Task: estimate the ML-r2SCAN+rVV10 with HSE06 band edges result for Al on Mg's site in Mg4Se3S in Pmn21 (in the growth that favours it most) (remark: further charges may be stable).
Answer: formation energy for EF in the middle of the band gap -0.41 eV